1. TaSn2 on 6H-SiC(0001): ML-r²SCAN interfacial energy σ 1.77 J m⁻²
2. (11-21) Co6 Hf1 Si6 surface (P6/mmm, hexagonal): ML-r²SCAN adsorption energy of H2O calculated with the r²SCAN functional -1.07 eV
3. Cr1 In1 Se8 V3 (R3m, rhombohedral): ML-r²SCAN (remark: without LO-TO splitting) highest phonon wavenumber at q = 0 (without LO–TO splitting) 311 1/cm
4. Tl3ZnBr2I3 (C2/m), (110) surface: ML-r2SCAN+rVV10 surface formation energy 0.20 J m⁻²
5. In1 Mn1 (P4/mmm, tetragonal): ML-r²SCAN bulk modulus B 71 GPa
6. C12H15ClO3 (P2_1, monoclinic), at 300 K: ML-r²SCAN lattice thermal conductivity κ_pure of isotopically pure material 1.20 W/m-K
7. Er1 Ga4 Ni1 (Cmcm, orthorhombic): ML-PBEsol heat of formation -0.56 eV/atom
8. junction between β-Al0.5In0.25Ga1.25O3 and β-Al1.25In0.5Ga0.25O3, strained to β-Ga2O3 (001): an ML model of a dielectric-dependent hybrid+SOC (remark: this method failed a lab check) barrier height for holes going from β-Al0.5In0.25Ga1.25O3 to β-Al1.25In0.5Ga0.25O3 0.18 eV